Estimated by a model fitted to DFT

| Compound | Space group | System | Method | Result |
|---|---|---|---|---|
| Cu2O | Pn-3m | Ge in interstitial configuration in the +4 charge state, cuprite | ML-r2SCAN | energy barrier for diffusion (excluding formation) 0.89 eV |
| SiC | - | Ti_Si–V_Si complex in the +1 charge state, 4H | ML-HSE06 | diffusion barrier 6.36 eV |
| ZnS | - | F_int, q = +1, zinc-blende | ML-r2SCAN | migration barrier 1.36 eV |
| zinc-blende ZnSe | - | interstitially diffusing W, q = +2 | ML-r2SCAN | migration barrier 1.04 eV |